ML-r2SCAN predicts that amorphous W0.65B0.23Mo0.12 (remark: a learned potential made the glass; the modulus is about 15% above a fully relaxed glass's) has an elastic modulus of 261 GPa.
ML-r2SCAN predicts that YSi4B18C (No. 12) (temperature: 300) has an isotopically pure average lattice thermal conductivity at 300 K (r2SCAN, BTE) of 36 W/(m K).
ML-r2SCAN predicts that CeYCd2 (No. 65) has a G of 25 GPa.
ML-HSE06 predicts that Li3TlTiSe4 (No. 62) has a predicted band gap of 2.8 eV.
ML-r2SCAN predicts that K2PbCr2O8 (No. 166) has an effective mass of electrons of 2.7 m0.
ML-r²SCAN+U predicts that ScTi2O5 (Cc) has a m_h* of 9 m0.
ML-r2SCAN gives Sc3Ge2Te7As (No. 19) an unscreened plasma frequency of 1.2 eV.
ML-r²SCAN+rVV10 predicts that C5H6CdCl3N3O2 (No. 15) has an effective mass of electrons of 8 m0.
ML-r2SCAN predicts that a single Mn ↔ Sc site swap in DySc8Mn6ZnCo4 (No. 10) (charge: 0) has an energy cost of swapping two nearby atoms of 0.8 eV.
ML-r²SCAN+rVV10 gives Nb(110) deposited on Mo2N(101) (remark: this method failed a lab check) a separation work of 4.6 J m⁻².
ML-r2SCAN gives a Cr3NiGe3(111) slab (No. 62) a specific surface energy of 1.4 J m⁻².
ML-RPBE predicts that a Sr7Sb3Os6Ru2O30(11-1) slab (No. 1) has a RPBE E_ad(CO) of -1.9 eV.
ML-HSE06 predicts that the point defect Y_Sr in Sr4Pd4O11 (No. 1) (remark: further charges may be stable) has a (+1/0) donor level above the valence band of 1.6 eV.
ML-r2SCAN gives Ti15CrSi16 (No. 8) a predicted band gap of 0.0 eV.
ML-r²SCAN+rVV10 gives MnS2 (R3m) (remark: without LO-TO splitting) a top zone-centre optical mode of 396 cm^-1.
ML-r²SCAN+rVV10 with HSE06 band edges predicts that Ni(111) deposited on Bi2O3(010) has an electron injection barrier of 1.3 eV.
ML-r2SCAN predicts that the a-SiO2/a-HfO2 interface with RbO_x interlayer (remark: a learned potential made the glass; this method failed a lab check; the HfO2 is largely crystalline) has a Vth change of -2.19 V.
ML-r2SCAN gives an YHf2N3(0001) slab (No. 164) a specific surface energy of 2.4 J m⁻².
ML-HSE06 with spin–orbit coupling predicts that GaSb/MgSe on In0.375Al0.625As(001) (remark: this method failed a lab check) has a conduction band offset ΔE_c (positive if lower in GaSb) of 0.1 eV.
ML-r2SCAN predicts that Li2Ca7Mg7Ge6H6 (No. 49) has an effective mass of electrons of 0.5 m0.
ML-r²SCAN+rVV10 gives In6Fe3SnPb3 (P-3c1) a predicted band gap of 0.0 eV.
ML-r2SCAN predicts that a single Pt ↔ Hf site swap in Hf3Pt4 (No. 148) (charge: 0) has an energy cost of swapping two nearby atoms of 2.2 eV.
ML-r2SCAN gives SmTi5ZnIn4Ga (No. 123) an enthalpy of formation of -0.4 eV atom⁻¹.
ML-r2SCAN gives a ScAs/ZnSe(001) stack an interfacial energy of 0.0 J m⁻².